Approximate values: calculated results with some random noise added.

When the Ir Σ13(134) GB with interstitial C (site 3), substitutional F (expanded site) and substitutional N (compressed site) is treated with approximate r²SCAN (Ansatz, on a learned potential's structure, coarse mesh, relaxed ang: 6.5), the mean segregation energy ΔE_seg per point defect is -1.02 eV.
The approximate r²SCAN (VASP, on a learned potential's structure, coarse mesh) number for the mean segregation energy ΔE_seg per point defect of a Σ3 (110) twist grain boundary in Cu with C at interstitial site 1 is -1.04 eV.
Within approximate DFT-r2SCAN, the mean segregation energy ΔE_seg per point defect for the S-decorated (10-12) grain boundary of Ru (interstitial site no. 1) comes to about -1.49 eV.
Modelling a Σ11(113) GB in Rh with substitutional P at the compressed site (2× supercell) with approximate r²SCAN (VASP, on a learned potential's structure, mesh ang: 32), one finds that the mean segregation energy ΔE_seg per point defect is about -0.47 eV.
For a system consisting of the Σ7(123) grain boundary of W with one F atom added in cavity no. 1, the approximate LDA (VASP, on a learned potential's structure) mean segregation energy ΔE_seg per point defect is about -3.24 eV.
The mean segregation energy ΔE_seg per point defect obtained with approximate r²SCAN (Ansatz, on a learned potential's structure, mesh ang: 32) for a Σ5(310) molybdenum grain boundary with co-segregated nitrogen at interstitial position 1, oxygen at interstitial position 2 and carbon at the tight substitutional position is about -1.63 eV.
Estimated mean segregation energy ΔE_seg per point defect for the S-decorated (20-21) grain boundary of Ru (interstitial site no. 1) (approximate r²SCAN (Ansatz, relaxing)): about -1.4 eV.
